Estimates, from a fitted model

# ML-estimated maximum zone-centre phonon frequency [meV]; ML-estimated elastic modulus E [gigapascals]
KBaF3 is 37.6, 49.2
K3MgH5 is 134, 33.3
La₂Ti₃H₂O₁₀ is 216, 155
Co₈Sm₇Ge₁₀ is 34.2, 147
Ba2CuMoO6 is 98.9, 147
Mn₂CoWO₆ (P2₁/c, monoclinic) is 96.5, 145
Ca₀.₃₅Eu₀.₆₅B₆ is 157, 254
Pr₂O₂(CN₂) is 233, 73